Machine-learning estimates, not calculations

## P63/mmc Tm(10-10) on Pnma Ni2Ge(100)
surrogate r²SCAN+rVV10 results
work per unit area to separate the interface into two free surfaces: 3.58 J/m^2

## hexagonal LaGa2(10-12)/cubic MgO(100)
surrogate r²SCAN+rVV10 results
remark: this method failed a lab check: work of separation
work per unit area to separate the interface into two free surfaces: 0.83 J/m^2

## P63/mmc Nb2GaC(0001) on P63mc MoN(11-20)
surrogate r²SCAN+rVV10 results
work per unit area to separate the interface into two free surfaces: 4.38 J/m^2

## Cu(001) on OsB2(110) (ruthenium diboride structure)
surrogate r²SCAN+rVV10 results
remark: this method has passed no lab check, and failed one on pairs that react
reversible work per unit area to separate the interface into two free surfaces: 3.45 J/m^2